Neither calculated nor measured, every value below is a machine-learned model's estimate of what the named method would find. Some random noise has been added.

[ML-predicted hybrid DFT (HSE06)] The binding energy (isolated defects minus complex) for neutral defects for a pair made of a Hf interstitial and P incorporated on the O sublattice in hexagonal La₂O₃ (P3̄m1, no. 164) is 3.9 eV.
Based on ML-predicted hybrid DFT (HSE06), the binding energy (positive if they attract) (between neutral defects) for Br on O's site next to interstitial F in rhombohedral LaAlO3 (R-3c) is estimated at 3.9 eV.
For reference, the ML-predicted hybrid DFT (HSE06) E_b (positive if bound) for neutral pair from neutral constituents for an indium–carbon defect pair (In_{B}–C_{N}) in cubic boron nitride (BN) (F-43m) is 1.06 eV.
In the ML-predicted hybrid DFT (HSE06) description of F substituting for O adjacent to Mo substituting for Si (F(O)–Mo(Si)) in zircon-type ZrSiO4, the binding energy of the complex (positive means attraction) for neutral pair from neutral constituents is about 4.1 eV.
Applied to a H–Mn defect pair (H_{O}–Mn_{i}) in alpha-Al2O3, ML-predicted hybrid DFT (HSE06) gives the E_b (neutral defects, positive means attraction) as 3.4 eV.
The value we adopt for the ML-predicted hybrid DFT (HSE06) Eb (neutral pair from neutral constituents, positive = bound) of the Zr-S pair (Zr_i–S_Te) in CdTe (cadmium telluride) is 0.3 eV.
If you need the Eb for neutral defects (positive if bound) for a pair made of a vanadium interstitial and Cd on the B site in BN (F-43m), ML-predicted hybrid DFT (HSE06) gives 4.6 eV.
Property: E_b (neutral pair from neutral constituents, energy released on pairing); system: an Au_{Si}-Co_{i} pair in zircon (ZrSiO4); ML-predicted hybrid DFT (HSE06) value: about 5.5 eV.
Density functional theory with ML-predicted hybrid DFT (HSE06) puts the binding energy (separated minus paired, all defects neutral) for a defect pair in 1L MoSe2 with As at a site normally held by Se next to a single La atom replacing Mo at 0.4 eV.
For the binding energy (neutral pair relative to its separate neutral parts, positive if bound) of a pair of adjacent defects in 1L WS2 comprising the Cl_S substitutional defect and substitutional Cl on the S site, ML-predicted hybrid DFT (HSE06) yields 1.2 eV.
The binding energy (positive if they attract) (between neutral defects) for an Al substitutional on Mg neighboring a Na substitutional on Mg (AlMg–NaMg) in magnesia, according to ML-predicted hybrid DFT (HSE06), is about 5.68 eV.
Using ML-predicted hybrid DFT (HSE06), we find that the pair dissociation energy (energy needed to split the neutral pair into isolated neutral defects) for the nearest-neighbour configuration of substitutional Pt on the Te site and substitutional Au on the Te site in 1L MoTe2 is about 0.57 eV.
The entry for a defect pair in 1L WS2 with one Cu atom adsorbed on the sheet next to one Li atom in place of a host W atom records the ML-predicted hybrid DFT (HSE06) neutral binding energy (referenced to the two isolated neutral defects, positive if pairing is favoured) as 2.6 eV.
Next is Ag_Si–N_C in 4H-SiC (P63mc), where ML-predicted hybrid DFT (HSE06) puts the binding energy (positive if they attract) (between neutral defects) at 3.5 eV.
